| Formula | Method | Remark | Conduction band lineup (second layer measured from the first layer) [eV] |
|---|---|---|---|
| NaSbO3/KSbO3 grown on SrTiO3(001) | an ML model of a dielectric-dependent hybrid with spin–orbit coupling | this method failed a lab check | -1.50 |